Output of a DFT surrogate for real and hypothetical materials (not first-principles results):

At the ML-r²SCAN level, the Re4FeAlB2(0001) surface [P-6m2] shows a tensile surface stress averaged over directions of 2.39 N/m.

At the ML-r²SCAN level, Nb5Fe3Ru9W3 [R-3m] shows an interband ε2 (0.75 eV) of 70.

According to ML-r²SCAN, Ba2SrO3 [P-1] has a cohesive energy with spin-orbit coupling of 5.14 eV/atom.

According to ML-r²SCAN, CaMnIn6 [P-6m2] has a highest plasma frequency of 4.71 eV.

At the ML-r²SCAN level, a neutral Pd vacancy in Ti7Be7PdAu [P-42m] (Pd-rich) shows a unrelaxed formation energy of 3.01 eV.

According to ML-r²SCAN, SrCu4Zn9 [I4/mcm] has an interband ε2 (1.5 eV) of 23.4.

At the ML-r2SCAN shifted to the HSE06 gap level, TlNaCoF6 [P312] shows a refractive index at 589 nm (across c) of 1.67.

At the ML-r²SCAN level, Ta3CoAl3Ge2 [P-62m] shows a daylight through a 10 nm film of 19.7 %.

At the ML-r²SCAN level, Ru2AgGe [Amm2] shows a hydrostatic bulk modulus of 185 GPa.

At the ML-r2SCAN+U level, Ba7MnCr6F34 [C2/m] shows a distance to the next conduction band of its spin of 0.04 eV.

According to ML-r²SCAN, RbNi2Se3 [R-3m] (evaluated at temperature T = 300 K) has a tunnelling percent of conductivity of 4.7.

At the ML-HSE level, the Nb_{Ti} defect in TiSb2O7 [C2/c] (remark: further charges may be stable) shows a transition level below conduction band (+1/0) of 0.36 eV.

According to ML-r2SCAN+SOC, PbSbO2Br [Cmcm] has a r2SCAN gap with the coupling of 2.16 eV.

At the ML-r²SCAN level, Pd3TiIn2 [P-3m1] shows an elastic constant (C11) of 223 GPa.

According to ML-r²SCAN, Nd(SeO4)F [P21/c] has a hole Frohlich coupling of 9.0.

At the ML-r²SCAN level, Ti4AgSr3 [P4/mmm] shows a colour CIELAB (L*) of 77.5.